Surrogate-model predictions

Formula & Space group & Case & Theory & Remark & Result \\
\hline
β-Si3N4 & - & Mg_Si-Sn_Si pair & estimated HSE06 & shallow levels aren't counted & position of the -2/-4 level above the VBM 4.94 eV \\
Hf0.5Zr0.5O2 in hafnia's polar orthorhombic form, with Hf and Zr in alternate (001) planes & - & C on the Zr sublattice immediately neighbouring substitutional B on the Hf site & ML-HSE06 & shallow levels aren't counted & energy of the -3/-5 transition above the valence band top 5.12 eV \\
HfO2 & Pca21 & nearest-neighbour configuration of the La-on-Hf substitution and the Mn_Hf substitutional defect & estimated HSE06 & shallow levels aren't counted & ε(+2/+1) referenced to the valence band edge 0.62 eV \\
α-Al2O3 & R-3c & Sn on Al's site next to Sn on Al's site & surrogate HSE06 & shallow levels aren't counted & transition level for 0/-2 relative to the VBM 6.24 eV \\